Machine-learning estimates, not calculations

We ran surrogate r2SCAN+rVV10 on a film of cubic VN(100) on tetragonal SnO₂(101) (remark: this method failed a lab check: work of separation) and found that its work of separation is 2 J/m².